Machine-learning estimates, not calculations

At the ML-predicted HSE06 level, In on Ge's site next to interstitial H in tetragonal GeO2 (remark: shallow levels aren't counted) shows a transition level above valence band (+1/0) of 0.04 eV.
According to estimated HSE06, Al substituting for Hf with W occupying one Si site as its nearest neighbour in HfSiO4 [I41/amd] has a binding energy associated with Al_Hf(-1) + W_Si(+1) → Al_Hf–W_Si(0) of 0.74 eV.
According to ML-predicted HSE06, Sb on Si's site next to interstitial Fe in silicon has a binding energy (positive if they attract) (Sb_Si(+1) + Fe_i(0) → Sb_Si–Fe_i(+1)) of 0 eV.
According to ML-HSE06, Te on O's site next to W on In's site in bixbyite In2O3 has an energy released by the reaction Te_O(0) + W_In(+3) + e⁻ → Te_O–W_In(+2) of 0.43 eV.